compound	space group	case	theory	remark	result
Zn2Ga2O5	P21	at 300 K	ML-r2SCAN	-	four phonon percent of heat carrying phonons scattering 7.2
zinc-blende MgTe	-	hydrogen interstitial defect (H_{i}), growth conditions most conducive to defect formation	ML-r²SCAN+rVV10 with HSE06 band edges	further charges may be stable	formation energy with Fermi level at valence band top (charge +1) 0.65 eV
SrBiO2Br	Cmcm	Ag on Bi's site, in the growth that favours it most	ML-r²SCAN with HSE06 band edges	further charges may be stable	formation energy with Fermi level at valence band top (charge -1) 3.40 eV
Hg2C2S3I4	P21/c	-	ML-r²SCAN+rVV10	-	bulk over shear modulus 2.14